Formula; Space group; Method; Resistivity–mean free path product (ρλ) [×10⁻¹⁶ Ω m²]
Sc5Co6In; Cmmm; ML-r2SCAN meta-GGA; 29.0